Rough figures, taken from calculations and perturbed at random

compound  space group  system  theory  remark  result
C  Fd-3m  beryllium at a substitutional site  approximate DFT-HSE06  -  transition level above valence band (+1/0) 0.23 eV
ZrHfO4  Pc  substitutional titanium impurity at the hafnium site complexed with a substitutional magnesium impurity at the hafnium site, chemically ordered alloy  approximate DFT-HSE06  the host may rearrange around Mg_Hf–Ti_Hf(+1)  transition level above valence band (+1/0) 0.48 eV
4H-SiC  P63mc  carbon vacancy defect complexed with a substitutional arsenic impurity at the silicon site  approximate DFT-HSE06  -  transition level above valence band (+2/+1) 1.09 eV
wurtzite AlN  P63mc  Fe on Al's site  approximate DFT-HSE06  -  transition level above valence band (0/-1) 2.77 eV